YGa2 contact to GaP (110)
functional: ML-r2SCAN with HSE06 band edges
remark: this method failed a lab check
Schottky barrier height for electrons: 1.13 eV